Estimated by a model fitted to DFT

{"formula": "TiC", "sg": "Fm-3m", "case": "vacancy-mediated Ag_Ti (V_Ti partner), rock-salt", "xc": "ML-predicted r2SCAN", "long-range migration barrier [eV]": 4.82}
{"formula": "ZnS", "sg": "F-43m", "case": "interstitial W diffusion, zinc-blende, charge +2", "xc": "estimated r2SCAN", "migration barrier [eV]": 1.01}
{"formula": "HfO2", "sg": "Pca21", "case": "Te_O–V_O pair in the -2 charge state, polar orthorhombic", "xc": "surrogate r2SCAN", "migration barrier [eV]": 3.4}
{"formula": "AlAs", "case": "mobile interstitial Mo in the +3 charge state, zinc-blende", "xc": "ML-predicted HSE06", "migration barrier [eV]": 2}
{"formula": "rock-salt TaC", "case": "Mg_Ta–V_Ta complex", "xc": "ML-r2SCAN", "diffusion barrier [eV]": 4.65}
{"formula": "Si", "sg": "Fd-3m", "case": "B(Si) diffusing via V(Si) with charge +1, diamond-cubic", "xc": "ML-predicted r2SCAN", "activation energy for migration [eV]": 2.15}
{"formula": "garnet Y3Al5O12", "case": "Fe on interstitial sites in charge state +1", "xc": "surrogate r2SCAN", "activation energy for migration [eV]": 0.49}
{"formula": "CoSi2", "case": "Si-site Mo with an adjacent Si vacancy, fluorite-type", "xc": "ML-predicted r2SCAN", "migration energy [eV]": 2.08}